Estimates for ideal, clean interfaces

Formula & Functional & Remark & Work of separation per unit area [J m⁻²] \\
\hline
hexagonal La (0001) grown on BaS (100) & ML-estimated r²SCAN+rVV10 & this method failed a lab check: work of separation & 0.8 \\
Bi2Ru2O7 (100) grown on TlAlF4 (001) & ML-estimated r²SCAN+rVV10 & this method failed a lab check: work of separation & 0.9 \\
NbO (100) grown on ScGe (111) & ML-estimated r²SCAN+rVV10 & - & 3 \\
SrMg (100) grown on tetragonal BaTiO3 (100) & ML-estimated r²SCAN+rVV10 & this method failed a lab check: work of separation & 2.8 \\
Pnma CaTiO3(010) on Pm-3m LaAlO3(110) & ML-estimated r²SCAN+rVV10 & - & 2 \\
SrMg (100) grown on NaN3 (01-12) & ML-estimated r²SCAN+rVV10 & this method failed a lab check: work of separation & 0.6 \\
Pd2B (101) grown on Ag2SO4 (001) & ML-estimated r²SCAN+rVV10 & this method failed a lab check: work of separation & 1.2 \\
NbGe2 (0001) grown on FeNi3 (100) & ML-estimated r²SCAN+rVV10 & - & 4.5 \\